ML-r2SCAN+U+rVV10 gives the CoYB5O10 (0 1 0) surface (P21/c, no. 14) an ionization energy of 6.29 eV.
ML-r2SCAN+rVV10 predicts that monolayer SnSe on Os(10-10) has a unrelaxed work of separation of 3.29 J/m².
ML-r2SCAN predicts that an AuY electrode on a-Al2O3 (remark: a learned potential made the glass; this method failed a lab check) has an effective work function of 3.48 eV.
ML-r2SCAN gives a crystalline Nb3BeN4 electrode on a-ZrO2, interfacial oxygen 4.5 nm⁻² (remark: a learned potential made the glass; this method failed a lab check) an effective work function of 4.50 eV.
ML-r2SCAN+rVV10 with HSE06 band edges gives Br on Se's site in Rb4Th2(P2Se6)3 (P-1) (remark: further charges may be stable) a transition level above valence band (+1/0) of 1.17 eV.
ML-r2SCAN+rVV10 with HSE06 band edges predicts that cubic BP (110) on orthorhombic InGaN2 (100) [wurtzite (11-20)] has a valence offset (film less substrate) of 0.99 eV.
ML-r2SCAN predicts that potassium gadolinium oxide (KGdO2) (I41/amd, no. 141) (absolute temperature 300 K) has an isotopically pure lattice thermal conductivity of 6.1 W/(m K).
ML-r2SCAN gives the NiRe6V9LaB7 (0 0 1) surface (P4/nmm, no. 129) a work function of 2.24 eV.
ML-r2SCAN gives Y3AsO3 (R-3) a formation energy of -3.18 eV per atom.
ML-r2SCAN with HSE06 band edges gives the interface between TiAl and Si (100) (remark: this method failed a lab check) an electron barrier of 0.29 eV.
ML-r2SCAN+rVV10 with HSE06 band edges predicts that the interface between CoAl (110) and Ti-terminated orthorhombic perovskite-structured CaTiO3 (010) has an electron barrier of 0.40 eV.
ML-r2SCAN+rVV10 with HSE06 band edges predicts that a N-for-Se substitution (N_Se) in silver zinc indium selenide (AgZn2InSe4) (Cm, no. 8) (remark: further charges may be stable) has a transition level above valence band (0/-1) of 0.04 eV.
ML-r2SCAN+rVV10 with HSE06 band edges gives P6/mmm TaB2(0001) on P63cm YInO3(11-20) (remark: this method failed a lab check) an electron barrier of 0.12 eV.
ML-r2SCAN+rVV10 gives BiOBr monolayer/Os (0001) a unrelaxed work of separation of 0.50 J/m².
ML-HSE06 predicts that the FeS6F2 (1 1 -1) surface (P-1, no. 2) (from the bulk band edges) has an ionization energy of 5.84 eV.
ML-r2SCAN with HSE06 band edges gives H at an interstitial site (H_i) in ordered CdTe0.2Se0.8 (Imm2, no. 44) (remark: further charges may be stable) a transition level above valence band (+1/0) of 1.20 eV.
ML-r2SCAN predicts that SrPtZn (C2/m) has a formation energy of -0.73 eV per atom.
ML-GW (G0W0@r2SCAN) gives Rb2Hg2ZnSnSb4 (C222) an estimated band gap of 0.41 eV.
ML-HSE06 with spin–orbit coupling gives the AlSb0.625P0.375/Ga0.5In0.5As heterojunction, strained to InP (001) (remark: this method failed a lab check) an electron barrier from the first layer into the second of -0.73 eV.
ML-r2SCAN on a learned potential's paths gives Be migration by the interstitial mechanism in Cd3BeTe4 (I-42m) (charge: 2, path: the easiest) a migration barrier of 0.76 eV.
ML-HSE06 gives a Sc-on-Se antisite (Sc_Se) in lanthanum scandium selenide (La3ScSe6) (R-3, no. 148) (remark: further charges may be stable) a transition level above valence band (+1/0) of 2.32 eV.
ML-r2SCAN+rVV10 with HSE06 band edges predicts that monolayer GeSe on NiSi2(111) (remark: this method failed a lab check) has an electron barrier of 1.02 eV.
ML-r2SCAN+rVV10 gives the GaSe (0001) (P-6m2)/cubic Ge (111) interface (remark: this method failed a lab check) a work of separation of 0.38 J/m².
ML-r2SCAN+rVV10 gives Nb0.4Hf0.37Ta0.23O2.315 glass (remark: a learned potential made the glass) a Young's modulus of 95 GPa.